Compound  Space group  Case  Functional  Remark  Result
tetragonal WTi2P2(2 1 1) surface  P4/mbm  -  an ML model of the study of adsorption in HSE06+D4 (starting from r²SCAN's structures)  -  E_ads of CO (HSE06+D4) -2.57 eV
rhombohedral Bi2GeTe4  R3m  -  ML-r²SCAN+rVV10  -  CBM effective mass 0.268 mₑ
monoclinic CdRb2Br4  P21/c  -  ML-r²SCAN+rVV10  -  formation energy per atom -1.59 eV per atom
triclinic Tm4B3N4  P-1  -  ML-r2SCAN  -  bulk elastic modulus 168 GPa
triclinic CoPdC2O6  P-1  -  ML-r²SCAN+U and HSE06  -  static relative permittivity 7.5
monoclinic Sc8Y8Se21S3  Cm  P replacing Se  ML-HSE06  further charges may be stable  (+1/0) thermodynamic transition level above the valence band edge 0.30 eV
orthorhombic ThLiKS3  Cmcm  -  ML-r²SCAN+rVV10  without LO-TO splitting  maximum zone-center phonon frequency (no LO-TO splitting) 421 cm^-1
orthorhombic InPO4  Imma  -  ML-G0W0 with spin-orbit coupling  -  predicted bandgap energy 5.85 eV
monoclinic RuLu2Ba9O29  P21  O vacancy, optimal growth conditions for forming the defect  ML-r²SCAN with HSE06 band edges  further charges may be stable  defect formation enthalpy with the Fermi energy at midgap 0.38 eV
Ca3SiO(100)/tetragonal germanium dioxide (110) junction  -  -  ML-r²SCAN+rVV10 with HSE06 band edges  -  valence band offset of Ca3SiO with respect to GeO2 4.00 eV
La6YZrSb4  C2/m  -  ML-r2SCAN  -  formation energy per atom -0.97 eV per atom
Sc2Ta7Nb5Si2Ir  I4mm  -  ML-r2SCAN  -  predicted bandgap energy 0.00 eV
iridium(111) deposited on rhodium silicide (110)  -  -  ML-r²SCAN+rVV10  this method failed a lab check  interface separation energy 3.91 J m-2
amorphous La33Sb32Te35  -  -  ML-r²SCAN+rVV10  a learned potential made the glass  mass density 6.10 g cm⁻³
interface of zinc telluride with Al0.1875In0.8125As on ZnTe(001)  -  -  ML-HSE06 + SOC  this method failed a lab check  valence band offset of ZnTe with respect to In0.8125Al0.1875As -0.02 eV
cubic Zn26MgO27(1 1 0) surface  F-43m  -  ML-r2SCAN  -  ionization potential (IP) 6.10 eV
BaSr3Ca4P6  C2/m  (10-1) surface  ML-r²SCAN+rVV10  -  surface energy per unit area 0.76 J m-2
Ni4RuAl5  P4/mmm  neutral Al vacancy, Al-rich  ML-r2SCAN  -  energy of formation 2.58 eV
amorphous Si8Ge15Sb8S57Te12  -  -  ML-r²SCAN+D3  a learned potential made the glass  formation energy E_f -0.29 eV per atom
tetragonal GaCuSr2O3S  P4/nmm  Si replacing Ga  ML-HSE06  further charges may be stable  (+1/0) thermodynamic transition level above the valence band edge 2.06 eV
bilayer MoO2  -  -  ML-r²SCAN+rVV10  this method failed a lab check  separation energy per unit area 0.452 J m-2
monoclinic ordered W0.125Mo0.875Se2  Cm  N replacing Se, optimal growth conditions for forming the defect  ML-r²SCAN+rVV10 with HSE06 band edges  further charges may be stable  defect formation enthalpy with the Fermi energy at midgap 1.19 eV
rhombohedral Sc3Al7CrFe3Si2Rh2  R-3m  -  ML-r2SCAN  -  shear modulus of elasticity 79 GPa
cubic FeRh2Ti(1 0 0) surface  Fm-3m  -  ML-r2SCAN  -  workfunction 4.00 eV
FeIr3Al2  P-3m1  (11-20) surface  an ML model of the study of adsorption in HSE06+D4 (starting from r²SCAN's structures)  -  HSE06+D4 adsorption energy of hydrogen -0.98 eV
Rh alloyed with In (T = 400 K)  -  -  ML-r2SCAN  -  free energy change per solute atom on segregation from the bulk to grain boundaries -0.56 eV
Pd2As on β-Ga2O3(001)  -  -  ML-r²SCAN with HSE06 band edges  this method failed a lab check  n-type barrier height 1.31 eV
rhombohedral V5Ti4Ta  R-3m  -  ML-r2SCAN  -  formation energy per atom 0.02 eV per atom
niobium nitride (100)/1L WSi2N4  -  -  ML-r²SCAN+rVV10  -  Wad (unrelaxed) 0.57 J m-2
tetragonal PdTi3(1 0 2) surface  P4/mmm  -  ML-r2SCAN  -  workfunction 4.01 eV
Cd(0001) on LaGaO3(010) (orthorhombic perovskite structure)  -  -  ML-r²SCAN+rVV10 with HSE06 band edges  -  n-type barrier height 2.43 eV
titanium carbide (100) deposited on zirconium nitride (100)  -  -  ML-r²SCAN+rVV10  this method failed a lab check  work of separation per unit area 2.76 J m-2